Machine-learning estimates, not calculations

estimated r²SCAN+rVV10 gives a rhombohedral AlF₃ (011̄2)/SiO₂ (100) (P4₁2₁2) stack a work of separation of 1.93 J/m².
estimated r²SCAN+rVV10 predicts that a hexagonal SrPd₅ (101̄0)/rhombohedral RbHoO₂ (101̄1) stack (remark: this method failed a lab check: work of separation) has a work of separation of 1.02 J/m².
estimated r²SCAN+rVV10 gives Pnma Ca2SiO4(100) on R-3m SrNiF6(11-20) a work of separation of 0.9 J/m².
estimated r²SCAN+rVV10 gives a cubic TaIr₃ (111)/cubic SrHg (111) stack a work of separation of 2.59 J/m².